Estimated by a model fitted to DFT

Formula & Functional & Remark & Ideal work of separation [J/m^2] \\
\hline
tetragonal ZnSiAs$_2$(110) on a monoclinic Zn$_2$V$_2$O$_7$(021) substrate & estimated r²SCAN+rVV10 & - & 0.88 \\
Fm-3m NdSb(100) on P4/mbm Ta3B2(110) & estimated r²SCAN+rVV10 & - & 2.47 \\
cubic InP(100) on a tetragonal Ba$_2$PbO$_4$(001) substrate & estimated r²SCAN+rVV10 & - & 0.99 \\
Au(111) coating on W-terminated CuAl2-structured W$_2$B(001) & estimated r²SCAN+rVV10 & this method has passed no lab check, and failed one on pairs that react & 3.94 \\
P63mc BeO(0001)A on R-3m Ba3P2O8(0001) & estimated r²SCAN+rVV10 & - & 1.77 \\
hexagonal Ti(10-10) on an α-GaGeTe(0001) substrate & estimated r²SCAN+rVV10 & this method failed a lab check: work of separation & 1.82 \\
tetragonal YSi$_2$(103) on a CsCl-type YbIn(100) substrate & estimated r²SCAN+rVV10 & - & 1.92 \\
R-3m Sb(0001) on P42/mnm MgH2(100) & estimated r²SCAN+rVV10 & this method failed a lab check: work of separation & 0.2 \\
P-421c Pd4Se(001) on P213 PdGa(100) & estimated r²SCAN+rVV10 & - & 3.31 \\
P21212 As2SO6(001) on P3121 BaZnO2(10-10) & estimated r²SCAN+rVV10 & - & 0.53 \\
Hf(0001) coating on CrB-structured TaB(101) & estimated r²SCAN+rVV10 & this method has passed no lab check, and failed one on pairs that react & 4.3 \\
Pa-3 PdAs2(100) on R-3m CaUO4(01-12) & estimated r²SCAN+rVV10 & this method failed a lab check: work of separation & 0.85 \\
bcc Na(100) on a β′-TaRu(101) substrate & estimated r²SCAN+rVV10 & - & 1.42 \\
orthorhombic Cu$_2$GeTe$_3$(101) on a tetragonal Ni$_3$P(110) substrate & estimated r²SCAN+rVV10 & - & 1.59 \\
α-V$_2$C(010) on a trigonal NiTe$_2$(0001) substrate & estimated r²SCAN+rVV10 & - & 2.29 \\
rhombohedral Bi$_2$Te$_2$Se(0001) on a monoclinic In$_2$Ge$_2$O$_7$(010) substrate & estimated r²SCAN+rVV10 & - & 0.44 \\
marcasite-type NiSb$_2$(101) on an orthorhombic InBr(010) substrate & estimated r²SCAN+rVV10 & this method failed a lab check: work of separation & 0.5 \\
hexagonal Hf(10-11) on a cubic ScPd$_3$(100) substrate & estimated r²SCAN+rVV10 & - & 4.71 \\
P-3m1 Ti2O(10-10) on Cmc21 Ge2ON2(110) & estimated r²SCAN+rVV10 & this method failed a lab check: work of separation & 4.39 \\
cubic GaP(100) on a tetragonal Cu$_2$ZnGeSe$_4$(001) substrate & estimated r²SCAN+rVV10 & - & 1.41 \\
cubic NbC(100) on a cubic ScPt$_3$(110) substrate & estimated r²SCAN+rVV10 & - & 3.08 \\
orthorhombic GaO$_2$H(100) on a cubic Ge(100) substrate & estimated r²SCAN+rVV10 & - & 0.55 \\
cubic RbCl(110) on a δ-UO$_3$(110) substrate & estimated r²SCAN+rVV10 & - & 0.52 \\
tetragonal BaWO$_4$(112) on a defect chalcopyrite ZnAl$_2$Se$_4$(100) substrate & estimated r²SCAN+rVV10 & - & 0.43 \\